Estimates, from a fitted model

# ML-estimated band gap [electron-volts]; ML-estimated shear modulus [GPa]; ML-estimated total thermal conductivity [W m⁻¹ K⁻¹]; ML-estimated maximum zone-centre phonon frequency [cm⁻¹]; ML-estimated atomic volume [Å³/atom]
KAgCl2: 4.27 9.1 0.9 165 25.4
La0.6Pr0.4OSbSe2: 0.93 25.3 1.2 423 23.8
Fe3 N10 Si3 Sn3: 1.84 82 8 940 12.13
niobium platinum oxide (Nb0.25Pt0.75O2): 1.44 81 18 798 11.13
molybdenum rhenium selenide (Mo0.97Re0.03Se2): 1.43 33.6 27 354 20.0
O6 Ru2 Te1: 0.91 60 4.8 772 11.80
Zn0.96Co0.04As2O4: 3.36 19.5 1.9 812 14.52
Zn0.75Cd0.25Te0.5S0.5: 2.25 24.1 2.4 311 24.9